Learned estimates of DFT results for known or invented materials.

Q: What does ML-r2SCAN+rVV10 give for Sc (0001) on top of SnO2 (110) (remark: this method failed a lab check)?
A: The interface separation energy is 4.76 J/m^2.

Task: estimate the ML-r2SCAN+rVV10 result for P-3m1 CaMg2As2(10-11) on Pm-3m SrTiO3(100) (remark: this method failed a lab check).
Answer: work of separation per unit area 1.24 J/m^2

Task: estimate the ML-HSE result for a Ca interstitial in Ba2CaMg3P4 [P-3m1] (remark: further charges may be stable).
Answer: E(0/+) - E_VBM 1.61 eV

Task: estimate the ML-r²SCAN result for Ca2CrMnN2 [C2].
Answer: estimated bandgap energy 0.00 eV

Q: What does ML-r2SCAN+rVV10 give for MgGeAs2 (001) [I-42d] on a SiB3 (110) [Imma] substrate (remark: this method failed a lab check)?
A: The work of separation per unit area is 2.08 J/m^2.

Q: What does ML-r²SCAN give for Ni4Ga3SnO12 [R3]?
A: The estimated bandgap energy is 0.05 eV.

Q: What does ML-r2SCAN with HSE06's shift give for amorphous Pb0.89Zn0.11O (remark: a learned potential made the glass; this method failed a lab check)?
A: The estimated Tauc-plot optical bandgap is 2.60 eV.

Q: What does ML-r2SCAN+rVV10 give for Fm-3m ZrO2(111) on Ia-3 Sc2O3(110) (remark: this method failed a lab check)?
A: The work of separation per unit area is 2.18 J/m^2.

Q: What does ML-r2SCAN with HSE06 band edges give for the interface between YGa6 and ZnSe (001) (remark: this method failed a lab check)?
A: The electron injection barrier is 0.59 eV.

Task: estimate the ML-r²SCAN result for the (112) surface of Fe5RhGa6 [Cmmm].
Answer: workfunction 4.57 eV

Q: What does ML-r2SCAN+rVV10 give for a Sr4Ca5(001) slab [I4/mmm]?
A: The workfunction is 2.71 eV.

Q: What does ML-HSE give for Sc3Ru3BPt2 [P-62m]?
A: The estimated bandgap energy is 0.00 eV.

Q: What does ML-r²SCAN give for amorphous SiO2/HfO2 with an oxide layer of 50% Lu and 50% P (remark: a learned potential made the glass; this method failed a lab check; the HfO2 is largely crystalline)?
A: The ΔV_th is -0.267 V.

Task: estimate the ML-r2SCAN+rVV10 result for amorphous Hf30Sn43Se27 (remark: a learned potential made the glass).
Answer: formation energy -0.45 eV per atom

Task: estimate the ML-r2SCAN with HSE06 band edges result for a S interstitial in AgAlS2 [R-3m] (at the chemical potential limit most favorable to the defect) (remark: further charges may be stable).
Answer: defect formation enthalpy with the Fermi energy at midgap 1.87 eV

Task: estimate the ML-r2SCAN+rVV10 result for Fm-3m PbTe(100) on Fd-3m MgAl2O4(100) (remark: this method failed a lab check).
Answer: work of separation per unit area 0.81 J/m^2